Approximate values from a learned model for materials that may not exist (not first-principles results):

At the ML-r²SCAN level, CsHg2Tl6 in P4/mmm shows a bulk elastic modulus of 21.6 GPa.

According to ML-r²SCAN, a (100)-oriented Gd3TlO surface in Pm-3m has an E_vac − EF of 2.94 eV.